Estimated by a model fitted to DFT

1. cubic ScPt (111) grown on cubic HfO2 (111): ML-r2SCAN+rVV10 (remark: this method failed a lab check: work of separation) work of interfacial separation 1.43 J/m²
2. trigonal ZrTe2 (0001) grown on orthorhombic NiSi (001): ML-r2SCAN+rVV10 work of interfacial separation 0.78 J/m²
3. cubic YAg (110) grown on cubic Co (110): ML-r2SCAN+rVV10 work of interfacial separation 3.59 J/m²
4. hexagonal AlB2 (10-11) grown on cubic ZnTe (111)B: ML-r2SCAN+rVV10 (remark: this method failed a lab check: work of separation) work of interfacial separation 0.53 J/m²
5. P4/mmm FePt(001) on P4/mmm MnIr(110): ML-r2SCAN+rVV10 work of interfacial separation 4.73 J/m²
6. cubic Cu3Au (100) grown on tetragonal In (001): ML-r2SCAN+rVV10 work of interfacial separation 2.29 J/m²
7. R-3m Sb(0001) on P-3m1 SrMg2As2(0001): ML-r2SCAN+rVV10 (remark: this method failed a lab check: work of separation) work of interfacial separation 0.61 J/m²
8. rhombohedral TeO3 (01-12) grown on orthorhombic AlInN2 (010) [wurtzite (10-10)]: ML-r2SCAN+rVV10 work of interfacial separation 2.34 J/m²
9. Pt (111) on a B-terminated VB2 (0001) substrate: ML-r2SCAN+rVV10 (remark: this method has passed no lab check, and failed one on pairs that react) work of separation (WoS) 3.75 J/m²
10. hexagonal Hf (0001) grown on monoclinic Pd7Se2 (001): ML-r2SCAN+rVV10 work of interfacial separation 4.33 J/m²
11. orthorhombic Sb2S3 (101) grown on cubic CsPbCl3 (100): ML-r2SCAN+rVV10 work of interfacial separation 0.33 J/m²
12. cubic ThP (100) grown on cubic V3Si (100): ML-r2SCAN+rVV10 work of interfacial separation 2.35 J/m²
13. Fm-3m ScSe(100) on I-42m Cu2CdGeSe4(001): ML-r2SCAN+rVV10 (remark: this method failed a lab check: work of separation) work of interfacial separation 0.57 J/m²
14. tetragonal CdZnTe2 (112) [zincblende (110)] grown on tetragonal ZnSnSb2 (110): ML-r2SCAN+rVV10 work of interfacial separation 1.01 J/m²
15. cubic Au (100) grown on tetragonal MgF2 (100): ML-r2SCAN+rVV10 (remark: this method failed a lab check: work of separation) work of interfacial separation 0.33 J/m²
16. hexagonal WC (10-10) grown on orthorhombic Ni2Si (001): ML-r2SCAN+rVV10 work of interfacial separation 3.96 J/m²
17. cubic Pt (111) grown on tetragonal Ta5Si3 (110): ML-r2SCAN+rVV10 work of interfacial separation 5.55 J/m²
18. Fm-3m Pd(100) on I4/mmm Cs2HgO2(101): ML-r2SCAN+rVV10 (remark: this method failed a lab check: work of separation) work of interfacial separation 0.92 J/m²
19. cubic Cu (111) grown on hexagonal CdSe (0001)B: ML-r2SCAN+rVV10 (remark: this method failed a lab check: work of separation) work of interfacial separation 1.48 J/m²
20. hexagonal Zn (0001) grown on rhombohedral Sb2Te3 (0001): ML-r2SCAN+rVV10 (remark: this method failed a lab check: work of separation) work of interfacial separation 0.47 J/m²
21. monoclinic Pt6Si5 (001) grown on orthorhombic FeAl6 (001): ML-r2SCAN+rVV10 work of interfacial separation 3.4 J/m²
22. orthorhombic Cr3C2 (001) grown on tetragonal ZnCN2 (100): ML-r2SCAN+rVV10 (remark: this method failed a lab check: work of separation) work of interfacial separation 1.47 J/m²
23. F-43m YNiSb(100) on Pm-3m Na3OCl(100): ML-r2SCAN+rVV10 work of interfacial separation 1.53 J/m²
24. cubic TiIr3 (100) grown on orthorhombic RuAl2 (111): ML-r2SCAN+rVV10 (remark: this method failed a lab check: work of separation) work of interfacial separation 4.49 J/m²